# Surrogate-model predictions (not first-principles results)

Calculations on Y$_4$Co$_2$Bi [Cmcm] with ML-r2SCAN yield a predicted energy gap of 0.00 eV.
Calculations on palladium dissolved at low concentration in beta-cobalt metal with ML-r2SCAN yield an enthalpy of solution from the pure element of 0.49 eV.